ML estimates:

ML-r2SCAN+rVV10 run on cubic LaNi2(110) on top of β-PbF2(110) (remark: this method failed a lab check) finished: work of separation = 1.93 J m-2
ML-r2SCAN run on Mg3PdZn (#12) finished: plasma frequency = 6.05 eV